Surrogate-model predictions

C on O's site next to Mo on Ga's site in monoclinic Ga2O3 was studied in estimated HSE06 (remark: shallow levels aren't counted), where its energy of the 0/-1 transition below the conduction band bottom equals 0.69 eV.